Estimates for ideal, clean interfaces

ML-r2SCAN+rVV10 gives PtSn$_{2}$(111) [Fm-3m] on top of palladium disulfide (001) [Pbca] (remark: this method failed a lab check: work of separation) a separation work of 0.52 J/m^2. ML-r2SCAN+rVV10 gives vanadium diboride (10-11) [P6/mmm] on top of PtSn(10-10) [P6$_{3}$/mmc] a separation work of 1.58 J/m^2. ML-r2SCAN+rVV10 predicts that triiron silicide (110) [Fm-3m] on top of dihafnium sulfide (0001) [P6$_{3}$/mmc] has a separation work of 3.94 J/m^2. ML-r2SCAN+rVV10 predicts that hafnium digermanide (010) [Cmcm] on top of Nb$_{3}$Te$_{4}$(10-10) [P6$_{3}$/m] has a separation work of 1.81 J/m^2. ML-r2SCAN+rVV10 predicts that iron monostannide (10-10) [P6/mmm] on top of Ag$_{3}$Sn(100) [Pmmn] has a separation work of 1.72 J/m^2. ML-r2SCAN+rVV10 gives molybdenum monoboride (001) [I4$_{1}$/amd] on top of YZn(100) [Pm-3m] a separation work of 3.46 J/m^2. ML-r2SCAN+rVV10 predicts that Ni(111) on KMgF3(110) (cubic perovskite structure) (remark: this method failed a lab check: a work of adhesion's change between two substrates) has an ideal work of separation (W$_{sep}$) of 0.57 J/m^2. ML-r2SCAN+rVV10 gives C2/m NbAs2(20-1) on P-3m1 CaMg2N2(0001) (remark: this method failed a lab check: work of separation) a separation work of 1.02 J/m^2. ML-r2SCAN+rVV10 predicts that Fm-3m CoSi2(110) on Pbcn W2C(010) has a separation work of 4.23 J/m^2. ML-r2SCAN+rVV10 gives I222 Ag2BaSnS4(001) on Pa-3 MgTe2(100) a separation work of 0.78 J/m^2. ML-r2SCAN+rVV10 gives molybdenum phosphide (10-10) [P-6m2] on top of barium hexafluorosilicate (11-20) [R-3m] (remark: this method failed a lab check: work of separation) a separation work of 0.26 J/m^2. ML-r2SCAN+rVV10 gives rubidium chloride (100) [Fm-3m] on top of tin dioxide (110) [P4$_{2}$/mnm] a separation work of 0.51 J/m^2. ML-r2SCAN+rVV10 predicts that niobium carbide (100) [Fm-3m] on top of lead(100) [Fm-3m] has a separation work of 0.94 J/m^2. ML-r2SCAN+rVV10 predicts that IrGe$_{4}$(0001) [P3$_{1}$21] on top of iridium(100) [Fm-3m] has a separation work of 4.21 J/m^2. ML-r2SCAN+rVV10 predicts that P63/mcm Hf5Si3(0001) on R-3m LiRhO2(0001) (remark: this method failed a lab check: work of separation) has a separation work of 2.3 J/m^2. ML-r2SCAN+rVV10 gives ScAlN$_{2}$(010) [Pmc2$_{1}$] [wurtzite (10-10)] on top of HZO(001) [P2$_{1}$] [ferroelectric hafnia (100)] a separation work of 2.13 J/m^2.